Machine-learning estimates, not calculations

[estimated r²SCAN+rVV10] cubic ScS (100)/cubic LuIr2 (110): work of separation W_sep = 3.1 J/m²
[estimated r²SCAN+rVV10] orthorhombic YSi (010)/cubic RuAl (100): work of separation W_sep = 3.9 J/m²